Machine-learning estimates for possibly hypothetical materials (not first-principles results).

* BeCAs2 in I-42d: ML-r²SCAN+rVV10 bulk elastic modulus 113 GPa
* Ta6CaO12 in Imm2: ML-r²SCAN bulk elastic modulus 204 GPa